Properties predicted by machine learning for known or invented materials:

[ML-G0W0 with spin-orbit coupling] monoclinic Bi2Si2O7 in P21/c: predicted bandgap = 4.70 eV
[ML-HSE06] orthorhombic Mg2MnO4 in Cmmm: predicted bandgap = 4.12 eV